# A fitted model's guesses for possibly hypothetical materials

Compound; Symmetry; Case; Method; Remark; Result
Ni(111) on LaAlO3(11−20) (rhombohedral perovskite structure); -; -; ML-r2SCAN+rVV10 with HSE06 band edges; -; electron barrier 1.67 eV
AlSb/In0.625Al0.375As on InP(001); -; -; ML-HSE06 + SOC; this method failed a lab check; electron barrier from the first layer into the second -0.55 eV
TaCuP; P21/m; -; ML-r²SCAN; -; plasma frequency 3.85 eV
RaSrSn2Se3S (1 0 -1); P21; -; ML-r²SCAN; -; surface energy 0.28 J/m2
magnesium germanium phosphide (001) with a tetragonal hafnium oxide (001) overlayer; -; -; ML-r2SCAN+rVV10 with HSE06 band edges; -; valence offset (film less substrate) -3.63 eV
ZrTi5Mn4; P4/mmm; -; ML-PBEsol; -; phonon-limited resistivity at 300 K 43.3 μΩ cm
Ru with Se in solid solution (500 K); -; -; ML-r²SCAN; -; free energy of segregation to grain boundaries -1.25 eV
YZr2P3; Immm; -; ML-r²SCAN; -; predicted band gap 0.00 eV
Ca4SrO5; P1; -; ML-GW (G₀W₀@r2SCAN); -; predicted band gap 6.10 eV
Cs2Li2TeO5; P42/mnm; -; ML-r²SCAN; -; hole mass 5.9 m_e
Na2Cd5O5; Amm2; -; ML-r²SCAN; -; energy of formation -1.18 eV/atom
Sc4Ga3; P6/mmm; -; ML-r²SCAN; without LO-TO splitting; top optical phonon 266 cm-1
arsenic telluride (100) with a bismuth niobate (010) overlayer; -; -; ML-r2SCAN+rVV10 with HSE06 band edges; -; valence offset (film less substrate) -1.26 eV
thallium(0001) deposited on fluorite-structured calcium fluoride (111); -; -; ML-r2SCAN+rVV10; this method failed a lab check; work of separation 0.28 J/m²
NaRaTiNbO6; F-43m; Cu at an interstitial site; ML-HSE06; further charges may be stable; transition level above valence band (+1/0) 3.24 eV
amorphous Al0.83Zr0.08Ba0.05Si0.04Ox; -; -; ML-r2SCAN+rVV10; a learned potential made the glass; formation energy -3.26 eV/atom
1L bismuth telluride in contact with lead(110); -; -; ML-r2SCAN+rVV10 with HSE06 band edges; this method failed a lab check; electron barrier -0.77 eV
Sr2CaNi3F12; P1; -; ML-r²SCAN; -; shear modulus 30.7 GPa
Sc3Co2Ga7 (0 0 1); P2/m; -; ML-r²SCAN; -; surface energy 1.35 J/m2
RbCsPdSe5; C2/m; -; ML-r²SCAN; -; hole mass 1.82 m_e
Rb3BeH5; I4/mcm; -; ML-r²SCAN; -; hole mass 1.22 m_e
FePb(BO3)2; P1; -; ML-r2SCAN+U and HSE06; -; static permittivity 14.6
bcc Cr; -; dilute Se dopant; ML-r²SCAN; -; heat of solution from its element 1.61 eV
RaTe; Fm-3m; interstitial Te diffusion, path: the easiest; ML-HSE06 on a learned potential's paths; -; migration barrier 0.19 eV
NaTaxNb1−xO3 (x = 0.25)–barium titanate heterointerface, coherently strained to (001)-oriented PbZr0.25Ti0.75O3; -; -; an ML model of a dielectric-dependent hybrid + SOC; this method failed a lab check; hole barrier from the first layer into the second -0.24 eV
CuZn4O5 (21-30); P3m1; -; ML-r²SCAN; -; surface energy 1.09 J/m2
Ca2HgSe2Br2; C2/m; -; ML-r²SCAN; -; mean electron mass 0.53 m_e
BaCdGeO4; Ama2; -; ML-r²SCAN; -; predicted band gap 3.02 eV
β-Al0.25In0.25Ga1.5O3–β-(AlxGa1−x)2O3 (x = 0.375) heterointerface, coherently strained to (−201)-oriented β-Al1.25In0.5Ga0.25O3; -; -; an ML model of a dielectric-dependent hybrid + SOC; this method failed a lab check; electron barrier from the first layer into the second 0.42 eV
AlGeSe (0001); R-3m; -; ML-r2SCAN+rVV10; -; ionization energy 4.62 eV
interface between molybdenum and boron arsenide (001); -; -; ML-r²SCAN; -; interface energy 1.49 J/m²
Ca4Hf3Si(BO3)8; R-3; -; ML-r²SCAN; without LO-TO splitting; top optical phonon 1359 cm-1